Properties predicted by machine learning for known or invented materials.

[ML-r2SCAN+rVV10] Cu3Rb3S8Ti2 (I-43m): modulus of rigidity = 13 GPa
[ML-r²SCAN] AgLaPt (Cmcm): modulus of rigidity = 26 GPa
[ML-r2SCAN+rVV10] Ac2PaS6Tl (R3): modulus of rigidity = 15 GPa
[ML-r²SCAN] Mg7P2Pt (P3m1): modulus of rigidity = 30 GPa
[ML-r2SCAN+U] Mn9NiO4Se8Si2 (P21): modulus of rigidity = 20 GPa
[ML-GGA-PBEsol] AuMn2 (Fm-3m): modulus of rigidity = 45 GPa
[ML-r²SCAN] InMoO4F (P21/c): modulus of rigidity = 33 GPa
[ML-r2SCAN+rVV10] Rh2Ru (R-3m): modulus of rigidity = 169 GPa